Machine-learning estimates, not calculations

Compound; Symmetry; System; Method; Remark; Result
β-Si3N4; P63/m; carbon at a nitrogen site paired with a lithium atom at an interstitial site; estimated HSE06; shallow levels aren't counted; transition level above valence band (+1/0) 1.05 eV
wurtzite GaN; -; Mn atom at an interstitial site, q = +1; estimated r2SCAN; -; energy barrier for diffusion (excluding formation) 1.22 eV
alpha-Al2O3; R-3c; complex of a Co interstitial and an extra, interstitial O atom; surrogate HSE06; -; binding energy associated with Co_i(+1) + O_i(0) → Co_i–O_i(+1) 0.88 eV
alpha-quartz SiO2; P3221; first-neighbour pair formed by substitutional Ge on the Si site and Be on the Si sublattice; estimated HSE06; shallow levels aren't counted; 0/-1 thermodynamic level (from VBM) 2.15 eV
3C-SiC; -; C atom at an interstitial site beside substitutional Sn on the C sublattice; ML-estimated HSE06; -; binding energy of the +2 complex 1.23 eV
Si; -; vanadium at an interstitial site adjacent to Na at an interstitial site; surrogate hybrid DFT (HSE06); -; binding energy (positive if they attract) (Na_i(+1) + vanadium_i(+1) → Na_i–vanadium_i(+2)) -0.06 eV
3C-GaP; -; Se_P-Si_Ga complex; ML-predicted HSE06; -; energy gain upon Se_P(+1) + Si_Ga(+1) + 2 e⁻ → Se_P–Si_Ga(0) -0.17 eV
zinc-blende SiGe; -; complex of Sb on the Ge site and an extra, interstitial H atom, an ordered alloy; ML-estimated HSE06; -; binding energy (positive if they attract) (between neutral defects) 1.53 eV